crystal	symmetry	method	predicted band gap [eV]
InBi3Se2O4	Pccm, #49	ML-r2SCAN	1.2
TaCr5Ru4	P4/mmm, #123	ML-r2SCAN	0.0
In2Te2S	I41md, #109	ML-r2SCAN+rVV10	1.7
Y3TiN	P4/mbm, #127	ML-PBEsol	0.0
bismuth platinate (Bi2Pt2O7)	R-3m, #166	ML-r2SCAN	0.9
Cs6Mg3In5GaO15	C2/c, #15	ML-r2SCAN	2.5
K3Sr2Tl3Bi2	C2/m	ML-r2SCAN+rVV10	0.0
Bi3YO6	Ia-3, #206	ML-r2SCAN	2.7
Na2Co3O5	C2/m, #12	ML-r2SCAN+U	1.5
CaMnInCl5	C2/c	ML-r2SCAN+U+rVV10	4.0
Mg14Ti14MnFeNiRh	P-1, #2	ML-r2SCAN	0.0
Rb2SnAsH	P21/m, #11	ML-r2SCAN+rVV10	0.8